Estimates for ideal, clean interfaces

- Pnma Ni2Si(001) on P63/mmc Er(0001): estimated r2SCAN+rVV10 work of separation 3.93 J/m²
- orthorhombic HfSi2(001)/orthorhombic Pt3Ge2(101): estimated r2SCAN+rVV10 work of separation 2.7 J/m²
- Cmcm BaPd(010) on I-42m V3S(110): estimated r2SCAN+rVV10 work of separation 1.13 J/m²
- Pm-3m PrMg(111) on R32 Ni3S2(10-11): estimated r2SCAN+rVV10 work of separation 2.87 J/m²
- Fm-3m NaI(110) on R-3m SrCN2(01-12): estimated r2SCAN+rVV10 work of separation 0.38 J/m²
- Cd(0001) on YAlO3(010) (orthorhombic perovskite structure): estimated r2SCAN+rVV10 (remark: this method failed a lab check: a work of adhesion's change between two substrates) work of separation 1.21 J/m²
- cubic HfW2(100)/tetragonal Cr5B3(101): estimated r2SCAN+rVV10 work of separation 6.04 J/m²
- cubic ScB12(100)/anti-ThCr2Si2-type Gd2BiO2(001): estimated r2SCAN+rVV10 work of separation 3.11 J/m²
- cubic Ba2MgWO6(100)/tetragonal Ga2AsP(001) [zincblende (100)]: estimated r2SCAN+rVV10 work of separation 1.56 J/m²
- P-62m Pd2Ge(11-21) on Imm2 Cu2SnTe3(010): estimated r2SCAN+rVV10 work of separation 1.01 J/m²
- tetragonal Sr3Ti2O7(001)/defect chalcopyrite ZnAl2Se4(100): estimated r2SCAN+rVV10 work of separation 0.3 J/m²
- P6/mmm CoSn(20-21) on Pm-3m AuZn(110): estimated r2SCAN+rVV10 work of separation 2.04 J/m²